# ML estimates for known or invented materials

| compound | space group | theory | best-axis ρλ [×10⁻¹⁶ Ω m²] |
|---|---|---|---|
| tetragonal Cr$_{2}$MnSi$_{2}$ | I4/mmm, No. 139 | ML-DFT-r2SCAN | 16.5 |
| tetragonal GeNdRu | P4/nmm, No. 129 | ML-DFT-r2SCAN | 15.0 |
| Ti5VAu2 | P-4m2 | ML-DFT-r2SCAN | 22.6 |
| hexagonal NiRe$_{3}$Y$_{10}$ | P6$_{3}$/mmc, No. 194 | ML-DFT-r2SCAN | 32.3 |
| tetragonal HfN$_{4}$Sc$_{2}$Y | P4/nmm, No. 129 | ML-DFT-r2SCAN | 18.7 |
| hexagonal Cu$_{2}$RhSn$_{3}$Y$_{3}$ | P-62m, No. 189 | ML-DFT-r2SCAN | 16.8 |
| TbFe2Si2WC | P4/mmm | ML-DFT-r2SCAN | 21.5 |
| orthorhombic CFe$_{2}$SiTh | Cmcm, No. 63 | ML-DFT-r2SCAN | 46.5 |
| hexagonal Au$_{10}$Ba$_{2}$Sr$_{3}$Y$_{5}$ | P6$_{3}$mc, No. 186 | ML-DFT-r2SCAN | 21.7 |
| orthorhombic Fe$_{6}$Ga$_{6}$Gd | Immm, No. 71 | ML-DFT-r2SCAN | 14.9 |
| hexagonal Al$_{3}$BaCaY | P-6m2, No. 187 | ML-DFT-r2SCAN | 25.8 |
| tetragonal GaNi$_{6}$V | P4/mmm, No. 123 | ML-DFT-r2SCAN | 33.3 |
| tetragonal Hf$_{2}$MoRu | P4/mmm, No. 123 | ML-DFT-r2SCAN | 6.81 |
| tetragonal PdSiZr$_{4}$ | P4/mcc, No. 124 | ML-DFT-r2SCAN | 14.8 |
| tetragonal AlIr$_{6}$Mn | P4/mmm, No. 123 | ML-DFT-r2SCAN | 8.9 |
| tetragonal Ag$_{2}$BaZn$_{9}$ | I4$_{1}$/amd, No. 141 | ML-DFT-r2SCAN | 19.2 |
| tetragonal C$_{4}$NiY | I4/mmm, No. 139 | ML-DFT-r2SCAN | 15.7 |
| monoclinic Ag$_{8}$Mn$_{2}$Na$_{3}$SnZn$_{9}$ | C2/m, No. 12 | ML-DFT-r2SCAN | 17.3 |
| Li2CaCu2Ag5Sb4P2 | P1 | ML-DFT-r2SCAN | 21.3 |
| monoclinic B$_{2}$Ni$_{2}$W | C2/m, No. 12 | ML-DFT-r2SCAN | 9.6 |
| tetragonal Ge$_{2}$Pd$_{7}$Y | I4/mmm, No. 139 | ML-DFT-r2SCAN | 18.4 |
| tetragonal In$_{3}$Sc$_{4}$Ti | P4/mmm, No. 123 | ML-DFT-r2SCAN | 22.6 |
| rhombohedral Pt$_{2}$RhSr | R-3m, No. 166 | ML-DFT-r2SCAN | 13.2 |
| triclinic Cu$_{4}$IrPt$_{2}$ | P1, No. 1 | ML-DFT-r2SCAN | 12.1 |